LaC2/Ga2AsSb (110) Schottky junction
functional: ML-r2SCAN meta-GGA
interfacial energy: -0.33 J m⁻²

NiSi/AlGaN2 (10-10) Schottky junction
functional: ML-r2SCAN meta-GGA
interfacial energy: 1.62 J m⁻²

Y2In on Si(110), with segregated Ti
functional: ML-r2SCAN meta-GGA
interfacial energy: -0.34 J m⁻²

Sr on AlGaAs2(001)
functional: ML-r2SCAN meta-GGA
interfacial energy: -2.31 J m⁻²

Ni2Ge/GaN (10-10) Schottky junction
functional: ML-r2SCAN meta-GGA
interfacial energy: 1.70 J m⁻²

AuCu3/CdS (10-10) Schottky junction
functional: ML-r2SCAN meta-GGA
interfacial energy: 0.89 J m⁻²

Ti3Rh5/GaP (100) Schottky junction
functional: ML-r2SCAN meta-GGA
interfacial energy: 0.67 J m⁻²

Y5Ge3 on Si(110), with segregated Se
functional: ML-r2SCAN meta-GGA
interfacial energy: -0.46 J m⁻²

MgCu2 on N-terminated diamond(001)
functional: ML-r2SCAN meta-GGA
interfacial energy: 2.67 J m⁻²

Pt3Ga/AlN (10-10) Schottky junction
functional: ML-r2SCAN meta-GGA
interfacial energy: 1.75 J m⁻²

Pd2As/InGaAs2 (110) Schottky junction
functional: ML-r2SCAN meta-GGA
interfacial energy: 0.47 J m⁻²

Ho on ZnO(000-1)
functional: ML-r2SCAN meta-GGA
interfacial energy: -7.10 J m⁻²